{"compound": "Co3Rh2Ga8", "space_group": "Cmmm, orthorhombic", "system": "Co–Ga antisite pair, charge: 0", "method": "ML-DFT (r2SCAN)", "swap energy ΔE_swap for two nearby atoms [eV]": 0.7}
{"compound": "ZrSb2", "space_group": "Cmcm", "system": "Sb and Zr on each other's sites, charge: 0", "method": "ML-DFT (r2SCAN)", "swap energy ΔE_swap for two nearby atoms [eV]": 3.0}
{"compound": "Y2ZnRhO6", "space_group": "P21/c", "system": "Rh and Zn on each other's sites, charge: 0", "method": "ML-DFT (r2SCAN)", "swap energy ΔE_swap for two nearby atoms [eV]": 0.6}
{"compound": "Mn4Sn11", "space_group": "P-1, triclinic", "system": "Sn–Mn antisite pair, charge: 0", "method": "ML-DFT (r2SCAN)", "swap energy ΔE_swap for two nearby atoms [eV]": 1.1}